C13F15N3S in Cc
functional: ML-r²SCAN+rVV10
m_h*: 13.4 m0

As3 B1 V1 in #148
functional: ML-r²SCAN+rVV10
ħω_p: 1.77 eV

MgS (100)/Tb2O2Te (101) stack
functional: ML-r²SCAN+rVV10
remark: this method failed a lab check
work of separation W_sep: 0.76 J/m^2

Mg13Sn3B7 in P-3, (21-30) surface
functional: ML-r²SCAN
E_surf: 0.93 J/m^2

Hg1 Mg31 O32 in #221
functional: ML-DD-r²SCANH with spin-orbit coupling
estimated band gap: 6.16 eV

Co (0001)/ζ-Fe2N-structured Mo2C (110)
functional: ML-r²SCAN+rVV10
remark: this method failed a lab check
work of separation W_sep: 4.07 J/m^2

Ba1 Ga2 Se2 Te2 in #66
functional: ML-r²SCAN+rVV10
estimated band gap: 1.39 eV

Bi1 C3 Pd5(010) surface in #38
functional: ML-r²SCAN
E_surf: 0.83 J/m^2

amorphous Ca82Ti13B2Mg3
functional: ML-r²SCAN
remark: a learned potential made the glass; the modulus is about 15% above a fully relaxed glass's
Young's modulus E: 18.7 GPa

Ga0.8125In0.1875Sb/In0.25Al0.75As0.5625Sb0.4375 interface, pseudomorphic on InP(001)
functional: ML-HSE06 + SOC
remark: this method failed a lab check
conduction band offset (In0.25Al0.75As0.5625Sb0.4375 relative to In0.1875Ga0.8125Sb): 0.21 eV

ordered Ba0.5Sr0.5RhGe(100) surface in #99
functional: ML-r²SCAN
E_surf: 0.85 J/m^2

BiScO3/SrSnO3 interface, pseudomorphic on SrTiO3(001)
functional: an ML model of a dielectric-dependent hybrid + SOC
remark: this method failed a lab check
conduction band offset (SrSnO3 relative to BiScO3): -0.47 eV

La30.3Si7.1Li2O60.6 glass
functional: ML-r²SCAN+rVV10
remark: a learned potential made the glass
per-atom formation energy: -3.57 eV atom⁻¹

Fe2 Mg1 O8 P2 in #14
functional: ML-r²SCAN+U and HSE06
static dielectric constant ε_0: 6.9

Ba4 Ca1 Ir1 O15 Ru3 in #4, interstitial oxygen, at the chemical potential limit most favorable to the defect
functional: ML-r²SCAN with HSE06 band edges
remark: further charges may be stable
formation energy with the Fermi level at midgap: 1.86 eV

C2H6O2 in P212121
functional: ML-r²SCAN
high-frequency dielectric constant: 2.28

GaO in R-3m
functional: ML-r²SCAN
static dielectric constant ε_0: 8.8

Cd (0001)/Sr-terminated orthorhombic perovskite-structured SrZrO3 (010)
functional: ML-r²SCAN+rVV10 with HSE06 band edges
n-type SBH: 2.11 eV

Ca2 Cu1 Fe1 O3 S1 in #129
functional: ML-r²SCAN and PBEsol+U
high-frequency dielectric constant: 6.84

Pb1 S4 Sc2 in #63
functional: ML-r²SCAN
m_h*: 0.72 m0

amorphous SiO2/HfO2 stack with an oxide layer whose cations are 50% aluminum and 50% thulium
functional: ML-r²SCAN
remark: a learned potential made the glass; this method failed a lab check; the HfO2 is largely crystalline
change in threshold voltage: -0.090 V

Bi3 F32 Nb3 O1 Zr1 in #2
functional: ML-r²SCAN and r²SCAN+rVV10
high-frequency dielectric constant: 2.45

BABF (BaAl(BO3)F2) in #190
functional: ML-r²SCAN
m_h*: 8.0 m0

hafnium oxynitrate (HfO(NO3)2) in #11
functional: ML-r²SCAN+rVV10
estimated band gap: 3.65 eV